Machine-learning estimates, not calculations

Task: estimate the estimated r²SCAN+rVV10 result for Pbcn V2C(110) on P63/mmc Ti(0001).
Answer: ideal work of separation 5.07 J/m^2

Task: estimate the estimated r²SCAN+rVV10 result for cubic NaF(100) on a cubic GaSb(100) substrate.
Answer: ideal work of separation 0.41 J/m^2

Task: estimate the estimated r²SCAN+rVV10 result for CuAu-I-type MnPt(001) on a hexagonal close-packed Os(0001) substrate.
Answer: ideal work of separation 4.95 J/m^2

Task: estimate the estimated r²SCAN+rVV10 result for Pm-3m NbIr3(100) on Cmcm LaRh(111).
Answer: ideal work of separation 3.81 J/m^2

Q: What does estimated r²SCAN+rVV10 give for rhombohedral Ba2NF(10-14) on a cubic ZnGa2O4(100) substrate?
A: The ideal work of separation is 1.86 J/m^2.

Q: What does estimated r²SCAN+rVV10 give for Fm-3m LaSb(100) on Fm-3m K2Pt(111) (remark: this method failed a lab check: work of separation)?
A: The ideal work of separation is 0.6 J/m^2.

Q: What does estimated r²SCAN+rVV10 give for Pm-3m MgPd(111) on P42/mnm CoGa3(111)?
A: The ideal work of separation is 3.03 J/m^2.

Q: What does estimated r²SCAN+rVV10 give for tetragonal Nb4N5(001) on a tetragonal BAsO4(100) substrate (remark: this method failed a lab check: work of separation)?
A: The ideal work of separation is 1.09 J/m^2.

Q: What does estimated r²SCAN+rVV10 give for rutile-type RuO2(100) on a tetragonal TiH2(101) substrate?
A: The ideal work of separation is 3.98 J/m^2.

Q: What does estimated r²SCAN+rVV10 give for Nb(110)/Ni2B(112) (remark: this method has passed no lab check, and failed one on pairs that react)?
A: The ideal work of separation is 4.66 J/m^2.

Task: estimate the estimated r²SCAN+rVV10 result for P-3m1 PtTe2(0001) on R-3m MgCN2(01-12) (remark: this method failed a lab check: work of separation).
Answer: ideal work of separation 0.29 J/m^2

Q: What does estimated r²SCAN+rVV10 give for rutile-type IrO2(100) on a tetragonal Ga2AsP(112) [zincblende (110)] substrate (remark: this method failed a lab check: work of separation)?
A: The ideal work of separation is 1.99 J/m^2.

Q: What does estimated r²SCAN+rVV10 give for I4/mcm TlInSe2(211) on Ibam SiSe2(010)?
A: The ideal work of separation is 0.22 J/m^2.

Q: What does estimated r²SCAN+rVV10 give for body-centered cubic Nb(110) on a pyrite-type PdAs2(111) substrate?
A: The ideal work of separation is 3.59 J/m^2.

Task: estimate the estimated r²SCAN+rVV10 result for Be(0001)/Na2O(111) (remark: this method failed a lab check: a work of adhesion's change between two substrates).
Answer: ideal work of separation 0.6 J/m^2

Task: estimate the estimated r²SCAN+rVV10 result for cubic LaZn(100) on a hexagonal PtSn(10-11) substrate.
Answer: ideal work of separation 3.25 J/m^2

Task: estimate the estimated r²SCAN+rVV10 result for hexagonal Ho(0001) on a cubic CoGa(110) substrate.
Answer: ideal work of separation 3.29 J/m^2

Task: estimate the estimated r²SCAN+rVV10 result for TaN(10-10) (P-62m) on a rock-salt NiO(100) substrate (remark: this method failed a lab check: work of separation).
Answer: ideal work of separation 1.75 J/m^2

Task: estimate the estimated r²SCAN+rVV10 result for B1 TbTe(100) on a rhombohedral KErTe2(10-11) substrate (remark: this method failed a lab check: work of separation).
Answer: ideal work of separation 0.46 J/m^2

Task: estimate the estimated r²SCAN+rVV10 result for hexagonal NiAs(10-10) on a cubic MgPd(110) substrate.
Answer: ideal work of separation 1.99 J/m^2

Q: What does estimated r²SCAN+rVV10 give for P-3m1 SiTe2(10-10) on R-3m RbLaO2(0001) (remark: this method failed a lab check: work of separation)?
A: The ideal work of separation is 0.51 J/m^2.

Q: What does estimated r²SCAN+rVV10 give for cubic TiRu(111) on an orthorhombic Zr2Se(010) substrate?
A: The ideal work of separation is 3.88 J/m^2.

Task: estimate the estimated r²SCAN+rVV10 result for α-Co2Si(101) on a 3C-Ag(100) substrate.
Answer: ideal work of separation 2.62 J/m^2

Task: estimate the estimated r²SCAN+rVV10 result for cubic Ir(110) on an orthorhombic Pt3Ge2(100) substrate.
Answer: ideal work of separation 4.25 J/m^2